Q: What does ML-r2SCAN give for a neutral vacant Sb site (VSb) in BaSb$_{3}$ (No. 12) (Sb-rich limit)?
A: The formation energy is 0.76 eV.

Q: What does ML-r2SCAN+rVV10 with HSE06 band edges give for InP (100) covered by InSb (110)?
A: The valence offset (film less substrate) is 0.80 eV.